| Formula | Space group | Theory | CB1–CB2 separation [eV] |
|---|---|---|---|
| PbHgRb2I4 | C2/m, monoclinic | ML-r²SCAN+rVV10 | 0.59 |
| Li2Ca2AsN | P-6m2, hexagonal | ML-r²SCAN+rVV10 | 0.36 |